Estimated by a model fitted to DFT

estimated HSE06 predicts that a nearest-neighbor pair of a Be interstitial and a V_O vacancy in monoclinic HfO2 (remark: shallow levels aren't counted) has a CBM-referenced depth of ε(-1/-2) of 0.35 eV.
estimated HSE06 gives a nearest-neighbor pair of an extra, interstitial lithium atom and aluminum replacing a scandium atom in cubic Sc2O3 (Ia-3) (remark: shallow levels aren't counted) a transition level above valence band (+1/0) of 5.27 eV.
surrogate r2SCAN predicts that interstitial Mn diffusion in TiO2 (I41/amd) (anatase, charge +2) has a long-range migration barrier of 0.81 eV.
ML-estimated HSE06 predicts that the Sr_Hf-Zn_Hf complex in Hf0.5Zr0.5O2 in hafnia's polar orthorhombic form, with Hf and Zr in alternate (001) planes has a pair binding energy (Sr_Hf(+1) + Zn_Hf(0) → Sr_Hf–Zn_Hf(+1)) of 1.29 eV.
ML-predicted HSE gives Li on Si's site next to interstitial vanadium (V, which isn't a vacancy) in 4H-SiC (P63mc) an E_bind for (Li_Si–vanadiumᵢ)⁰ formed from Li_Si⁻² + vanadiumᵢ⁺² (> 0 is attractive) of 4.06 eV.
ML-HSE06 predicts that the first-neighbour pair formed by Au at a site normally held by Ge and a single N interstitial in Ge-I has a binding energy for Au_Ge(-1) + N_i(+1) → Au_Ge–N_i(0) of 1.16 eV.
estimated r2SCAN gives Ag_N bound to a nearest-neighbour N vacancy in TaN (P-6m2) (WC-type) a migration energy of 4.85 eV.
estimated HSE06 predicts that the nearest-neighbour pair of an extra H atom between lattice sites and the Cu_i defect in wurtzite ZnO has a binding energy with pair and constituents neutral of -0.16 eV.
surrogate HSE06 gives a complex of Ge replacing a Ga atom and a H interstitial in zinc-blende GaP a pair binding energy (Ge_Ga(+1) + H_i(-1) → Ge_Ga–H_i(0)) of 0.84 eV.
surrogate HSE06 gives Ba on Zr's site next to N on O's site in monoclinic ZrO2 (remark: shallow levels aren't counted) a +5/+3 level, VBM-referenced of 0.63 eV.
ML-estimated r2SCAN predicts that interstitial P carrying total charge -1 in tetragonal SrTiO3 has a migration barrier of 1.23 eV.
surrogate HSE06 predicts that B on La's site next to Sr on La's site in hexagonal La2O3 (remark: shallow levels aren't counted) has a transition level for -1/-3 relative to the VBM of 4.75 eV.
estimated HSE06 predicts that the nearest-neighbour pair of Sc occupying one Mg site and C substituting for Mg in rock-salt MgO has an energy lowering upon pairing, C_Mg(+2) + Sc_Mg(+1) → C_Mg–Sc_Mg(+3) of -0.17 eV.
ML-predicted HSE06 predicts that a complex of substitutional Li on the In sublattice and substitutional S on the P sublattice in zinc-blende InP (F-43m) has a binding energy in the neutral charge state of 2 eV.
estimated HSE06 predicts that Li on Al's site next to Sc on Al's site in corundum (Al2O3) (remark: shallow levels aren't counted) has a +2/+1 ionization level above the VBM of 0.13 eV.
estimated HSE06 gives one C atom in an interstitial position as a nearest neighbour of Mg substituting for Al in wurtzite AlN (remark: shallow levels aren't counted) a transition level below conduction band (-1/-2) of 1.31 eV.
ML-predicted r2SCAN meta-GGA gives interstitial vanadium diffusion in rhombohedral lanthanum aluminium oxide (q=+2) a migration barrier of 2.04 eV.
ML-predicted HSE06 gives vacancy-mediated La_Be (V_Be partner) [-1] in wurtzite BeO a migration barrier of 2.61 eV.
ML-predicted HSE06 predicts that an As_Zn substitution paired with substitutional P on the Zn sublattice in ZnTe (F-43m) (remark: shallow levels aren't counted) has a transition level for +2/+1 relative to the VBM of 0.77 eV.
ML-HSE06 predicts that substitutional P on the Ge site and Nb at a site normally held by Ge side by side in rutile GeO2 has a complex binding energy for total charge +2 of -0.11 eV.
estimated HSE06 gives H_int carrying total charge +1 in SiO2 (α-quartz) a migration barrier of 0.6 eV.
ML-HSE06 gives Ca on Ga's site next to Sc on Ga's site in wurtzite GaN a pair binding energy at total charge -1 of 0 eV.
estimated HSE06 gives the Ge_In-Ni_i complex in cubic In2O3 (remark: shallow levels aren't counted) a ε(+2/+1) referenced to the valence band edge of 1.96 eV.
ML-HSE06 predicts that a hydrogen interstitial paired with interstitial potassium in cubic BN (remark: shallow levels aren't counted) has a +2/0 ionization level above the VBM of 3.14 eV.